Machine-learning estimates, not calculations

Q: What does surrogate HSE06 give for a complex of Cl in place of one O atom and a N atom occupying an O site in cubic Sc2O3 in Ia-3 (remark: shallow levels aren't counted)?
A: The location of ε(+2/+1) above the valence band edge is 1.93 eV.

Q: What does ML-HSE06 give for a single Hf vacancy immediately neighbouring substitutional In on the Hf site in monoclinic HfO2 in P21/c (remark: shallow levels aren't counted)?
A: The thermodynamic charge transition level (-1/-3) from the valence band is 2.12 eV.

Task: estimate the ML-predicted HSE06 result for a complex of B on the Sn sublattice and a single C interstitial at nearest-neighbour separation in α-SnO.
Answer: binding energy (positive if they attract) (B_Sn(-1) + C_i(+2) → B_Sn–C_i(+1)) 2.41 eV

Q: What does ML-predicted HSE06 give for a nearest-neighbor pair of interstitial O and a Co interstitial in monoclinic ZrO2 in P21/c?
A: The stabilization energy of the pair in Co_i(+2) + O_i(-2) → Co_i–O_i(0) is 1.28 eV.